* Ba2NiAs2 (space group C2/m): ML-r²SCAN mean ε2 over 800–2500 nm (interband only, no Drude term) 11
* MgNi2Bi (space group P-4): ML-r2SCAN+rVV10 mean ε2 over 800–2500 nm (interband only, no Drude term) 39
* Ta4BTe8 (space group Pbam): ML-r2SCAN+rVV10 mean ε2 over 800–2500 nm (interband only, no Drude term) 11
* RbMoO3 (space group Pm-3m): ML-r2SCAN+U mean ε2 over 800–2500 nm (interband only, no Drude term) 0
* As8Te3 (space group P2/m): ML-r²SCAN mean ε2 over 800–2500 nm (interband only, no Drude term) 45
* VYSc2S4 (space group P2/m): ML-r²SCAN mean ε2 over 800–2500 nm (interband only, no Drude term) 20
* Bi4Cu3Pd (space group Pmmm): ML-r²SCAN mean ε2 over 800–2500 nm (interband only, no Drude term) 42
* Pd8BiTi2 (space group C2/m): ML-r²SCAN mean ε2 over 800–2500 nm (interband only, no Drude term) 44
* Y3SrCu2 (space group P4/mmm): ML-r²SCAN mean ε2 over 800–2500 nm (interband only, no Drude term) 33
* Pd3Mn12Au (space group P4/mmm): ML-r²SCAN mean ε2 over 800–2500 nm (interband only, no Drude term) 27
* Sr3Pd7Pt2 (space group R-3m): ML-r²SCAN mean ε2 over 800–2500 nm (interband only, no Drude term) 37
* Y6CoPd2 (space group P-62m): ML-r²SCAN mean ε2 over 800–2500 nm (interband only, no Drude term) 37
* Ti2Zn2Cu2As9Ir (space group P4/mmm): ML-r²SCAN mean ε2 over 800–2500 nm (interband only, no Drude term) 36
* BaMg12B6 (space group R-3m): ML-r²SCAN mean ε2 over 800–2500 nm (interband only, no Drude term) 47
* CrAsTe2 (space group R-3m): ML-r²SCAN mean ε2 over 800–2500 nm (interband only, no Drude term) 20
* Rh2PtSn2 (space group Cmc2_1): ML-r²SCAN mean ε2 over 800–2500 nm (interband only, no Drude term) 37